Output of a DFT surrogate for known or invented materials (not first-principles results).

ML-r²SCAN run on ordered Sr₀.₅Ca₀.₅P₂O₆ (P2₁/c) finished: hole effective mass = 21 m₀
ML-r2SCAN+rVV10 run on InTe₂S homobilayer (remark: this method failed a lab check) finished: energy per unit area required to separate the layers = 0.37 J/m²
ML-r²SCAN run on Sr₂Ir₄HfTa (P4/mmm) finished: rigidity modulus = 53 GPa
ML-r²SCAN run on MgCu₂GeSe₄ (Pmn2₁) finished: hole effective mass = 0.8 m₀
ML-PBEsol run on HfNbPt4 (P63mc), (10-13) surface finished: γ_surf = 2.2 J/m²
ML-r2SCAN+rVV10 with HSE06 band edges run on vanadium disulfide/MoSSe monolayer (S side down) (remark: this method failed a lab check) finished: Schottky barrier height for electrons = 1.1 eV
ML-r²SCAN run on ZrNi3 on ZnTe(110) finished: specific interfacial energy = 0.9 J/m²
ML-r²SCAN run on SrPdO3 (C2/m) finished: m_e* = 2.3 m₀
ML-r2SCAN, quasi-harmonic to first order run on Mg₂Ca₄Ge₃O₁₂ (Pbam) finished: mean linear thermal expansion coefficient at 300 K from r2SCAN = 10 10⁻⁶/K
ML-HSE06 run on amorphous Sb90Ta10 oxynitride with 30% N (remark: a learned potential made the glass) finished: estimated band gap (tail states included) = 2.7 eV
ML-r²SCAN run on Cs₃HTe₂O₈ (C2/c) finished: hole effective mass = 19 m₀
ML-r²SCAN run on amorphous Si64Ca36 oxynitride with 62% N (remark: a learned potential made the glass) finished: static dielectric constant ε_0 = 11
ML-r²SCAN run on Nb₂ZnCa (Cmcm), neutral V_{Zn}, Zn-rich finished: ΔE_f = 1.9 eV
an ML model of a dielectric-dependent hybrid + spin-orbit coupling run on interface of β-Al₀.₂₅In₀.₅Ga₁.₂₅O₃ with β-AlIn₀.₂₅Ga₀.₇₅O₃ on β-Al₀.₇₅Ga₁.₂₅O₃(2̄01) (remark: this method failed a lab check) finished: valence band lineup (first layer measured from the second layer) = 0.5 eV
ML-HSE06 run on PdCdF₆ (R3̄), Se_{F} (remark: further charges may be stable) finished: acceptor ionization energy (0/−) = 3.5 eV
ML-r²SCAN run on Al₁₂ZnY₄ (Im3̄m) finished: ω_p = 3.8 eV
ML-r2SCAN+rVV10 with HSE06 band edges run on Fm-3m PbSe(100) on P42/mnm MnO2(110) finished: valence band lineup (film measured from the substrate) = 1.6 eV
ML-r²SCAN run on Hf5AlPb2 (I4/mcm) finished: formation enthalpy = -0.3 eV/atom
ML-r2SCAN+rVV10 run on C₁₆H₁₂Cl₄N₂O₂ (C2/c) finished: hole effective mass = 7 m₀
ML-HSE06 + spin-orbit coupling run on interface of ZnCdSe (Zn content 50%) with AlAsSb (Sb content 68.75%) on GaSb(110) (remark: this method failed a lab check) finished: valence band lineup (first layer measured from the second layer) = -1.0 eV
ML-r²SCAN run on Pd₁₄RhMg (Amm2), (013)-oriented surface finished: γ_surf = 1.6 J/m²
ML-HSE06 + spin-orbit coupling run on InAs/In0.6875Al0.3125As0.125P0.875 on InP(001) (remark: this method failed a lab check) finished: conduction band lineup (second layer measured from the first layer) = 0.8 eV
ML-RPBE run on Os₄Tc₅CN₂ (Pmn2₁), (120)-oriented surface finished: OH adsorption energy using the revised PBE functional of Hammer, Hansen and Nørskov = -0.6 eV
ML-DD-RSH-CAM run on Ga₂SiTe (I4̄2d), Te_{Ga} (remark: further charges may be stable) finished: acceptor ionization energy (0/−) = 0.6 eV